## LiMg2Nb (Fm-3m)
ML-DFT (r2SCAN) results
shear modulus: 29.6 GPa